Machine-learning estimates, not calculations

| crystal | symmetry | case | method | remark | result |
|---|---|---|---|---|---|
| GeO2 | P42/mnm | S_O with a neighbouring V_O, q = +2, rutile | ML-predicted HSE06 | - | migration enthalpy 2.62 eV |
| bixbyite In2O3 | Ia-3 | Hf atom occupying an In site paired with substitutional Ni on the In sublattice | surrogate HSE06 | - | binding energy with pair and constituents neutral 1.79 eV |
| monoclinic ZrO2 | - | P on O's site next to Se on O's site | estimated HSE06 | shallow levels aren't counted | thermodynamic +8/+7 level above the valence band 0.34 eV |
| h-BN | - | Mo_B-O_N pair | ML-predicted HSE06 | - | stabilization energy of the pair in Mo_B(+2) + O_N(+1) → Mo_B–O_N(+3) -1.52 eV |
| zinc-blende GaP | - | nearest-neighbour pair of an extra Cl atom between lattice sites and N substituting for P | ML-predicted HSE06 | shallow levels aren't counted | +1/0 level, VBM-referenced 1.2 eV |
| β-Ga2O3 | - | complex of As substituting for O and Mo replacing a Ga atom | surrogate HSE06 | - | binding energy (positive if they attract) (between neutral defects) 1.53 eV |
| diamond (C) | - | S on C's site next to interstitial N | ML-predicted HSE06 | - | binding energy of the +1 complex 3.43 eV |
| 2H-MoS2 | - | Fe on Mo's site next to interstitial Mo | estimated HSE06 | shallow levels aren't counted | location of ε(+2/+1) above the valence band edge 0.82 eV |
| wurtzite AlN | - | Ba replacing an Al atom paired with Zr substituting for Al | ML-estimated HSE06 | - | charge-neutral pair binding energy 3.8 eV |
| Hf0.5Zr0.5O2 in hafnia's polar orthorhombic form, with Hf and Zr in alternate (001) planes | - | nearest-neighbor pair of a N atom occupying an O site and an In_Zr substitution | surrogate HSE06 | shallow levels aren't counted | transition level above valence band (+1/0) 2.05 eV |
| 4H-SiC | - | interstitially diffusing Co in the 0 charge state | ML-HSE06 | - | rate-limiting migration barrier 1.56 eV |
| cuprite Cu2O | - | P_Cu-Ni_i complex | ML-HSE06 | - | binding energy, neutral complex from neutral partners 0.64 eV |
| wurtzite GaN | - | C_Ga substitutional defect adjacent to the K_i defect | ML-predicted HSE06 | shallow levels aren't counted | ε(+2/0) above the valence band maximum 2.81 eV |
| silicon | - | Au on Si's site next to Au on Si's site | estimated HSE06 | - | binding energy when E_F lies at the valence band's top 1.26 eV |
| InGaZnO4 | P2/m | B_In-I_O complex, an ordered alloy | ML-predicted HSE06 | - | binding energy (positive if they attract) (Fermi level at the conduction band's bottom) 1.18 eV |
| litharge-type SnO | - | Sr_Sn-V_O complex | estimated HSE06 | - | binding energy associated with Sr_Sn(0) + v_O(+2) → Sr_Sn–v_O(+2) 0.14 eV |
| bulk 2H-WSe2 | - | V_W defect adjacent to the Li_W substitutional defect | ML-estimated HSE06 | - | pair binding energy (Li_W(-1) + v_W(0) → Li_W–v_W(-1)) 2.2 eV |
| α-quartz SiO2 | - | complex of Cu substituting for Si and the F_i defect at nearest-neighbour separation | surrogate HSE06 | shallow levels aren't counted | ε(-1/-2) measured down from the conduction band edge 4.56 eV |
| monoclinic HfO2 | P21/c | W_Hf-Co_i pair | ML-HSE06 | shallow levels aren't counted | energy of the +3/+2 transition above the valence band top 2.57 eV |
| tetragonal rutile SnO2 | - | Sc on the Sn sublattice directly beside the Sn vacancy | ML-predicted HSE06 | shallow levels aren't counted | energy of the -1/-2 transition above the valence band top 2.43 eV |
| ZB GaAs | - | Cd on the Ga sublattice and As on the Ga sublattice side by side | estimated HSE06 | - | neutral-state association energy 1.19 eV |
| tetragonal SrTiO3 | - | nearest-neighbour configuration of the Ag-on-Ti substitution and Li on the Sr sublattice | surrogate HSE06 | shallow levels aren't counted | 0/-1 thermodynamic level (from VBM) 0.57 eV |
| α-Al2O3 | - | C_O-Sc_Al complex | ML-predicted HSE06 | - | binding energy (positive if they attract) (Fermi level at the conduction band's bottom) 0.33 eV |
| rutile TiO2 | - | W_Ti-Zn_Ti pair | ML-estimated HSE06 | shallow levels aren't counted | +2/0 level relative to the VBM 0.51 eV |
| HfSiO4 | I41/amd | Fe at a Si site paired with Y substituting for Hf | estimated HSE06 | - | reaction energy gain for Fe_Si(+2) + Y_Hf(-1) → Fe_Si–Y_Hf(+1) 0.83 eV |
| Ge-I | - | interstitial Cl atom in the first coordination shell of a single As atom replacing Ge | surrogate HSE06 | - | Fermi-level-dependent binding energy at mid-gap -0.01 eV |
| rhombohedral perovskite LaAlO3 | - | 1NN complex of P at a site normally held by O with Li at an interstitial site | ML-predicted HSE06 | shallow levels aren't counted | charge transition level (+8/+6) below the conduction band minimum 4.68 eV |
| 2H-WS2 | P63/mmc | Se on S's site next to Ta on W's site | ML-predicted HSE06 | - | binding energy of the -1 complex -0.06 eV |
| Y2O3 | - | +3 state of W atom at an interstitial site, bixbyite | ML-estimated r2SCAN | - | migration barrier 2.19 eV |
| Sc2O3 | - | Ta(Sc) diffusing via V(Sc) with charge -1, bixbyite | surrogate r2SCAN | - | diffusion barrier 3.3 eV |
| fluorite CaF2 | - | Ge on Ca's site next to P on F's site | surrogate HSE06 | shallow levels aren't counted | transition level below conduction band (0/-2) 3.15 eV |
| zinc-blende AlAs | F-43m | As vacancy next to interstitial O | ML-predicted HSE06 | - | binding energy (positive if they attract) (v_As(0) + O_i(0) → v_As–O_i(0)) 1.51 eV |